A fitted model's guesses (not first-principles results)

With ML-r2SCAN on a learned potential's paths, we obtain for interstitial F diffusion in Ba5(NbO4)3F (P63/m) (ion charge: -1, path: the easiest) a migration energy ΔE_m of 0.3 eV.
With ML-r2SCAN on a learned potential's paths, we obtain for O vacancy hopping in V2O5 (C2/c) (ion charge: -2, path: the easiest) a migration energy ΔE_m of 0.9 eV.
With ML-r2SCAN on a learned potential's paths, we obtain for Sr vacancy hopping in ordered Ba0.5Sr0.5In2 (Imm2) (path: the easiest) a migration energy ΔE_m of 1.7 eV.
With ML-r2SCAN on a learned potential's paths, we obtain for O vacancy hopping in Sr6ThO8 (Fm-3m) (ion charge: -2, path: the easiest) a migration energy ΔE_m of 1.8 eV.